Rough figures, taken from calculations and perturbed at random.

According to approximate HSE06, the binding energy (positive = bound) for EF at midgap for the La_Al-Hf_Al associate in alpha-aluminium oxide (R-3c, #167) equals about -0.03 eV.
Q: What is the approximate HSE06+SOC Ev(Al0.75Ga0.25N) - Ev(Al0.9375Ga0.0625N) for an AlxGa1−xN (x = 0.75)/AlxGa1−xN (x = 0.9375) heterostructure grown on AlN(0001) (remark: this method failed a lab check: barrier for holes)? A: about 0.16 eV.
Property: unrelaxed Wad; system: the crystalline AgMo–a-HfO2 interface, with 4.5 interfacial O atoms per nm² (remark: a learned potential made the glass); approximate r²SCAN value: about 2.04 J/m².
According to approximate r²SCAN, the binding energy (positive = bound) for La_Zr× + Ti_Zr× ⇌ (La_Zr-Ti_Zr)× for the Ti_Zr-La_Zr associate in monoclinic zirconium oxide equals 0.74 eV.
Modelling C on N's site next to interstitial Ga in wurtzite GaN (P63mc) with approximate r²SCAN, one finds that the binding energy (positive = bound) for C_N′ + Ga_i• ⇌ (C_N-Ga_i)× is 1.25 eV.
The Ec(GeSe) - Ec(Ba2NF) that approximate r2SCAN+rVV10 with HSE06 band edges assigns to the Pnma GeSe(100)/R-3m Ba2NF(10-11) interface is about -1.1 eV.
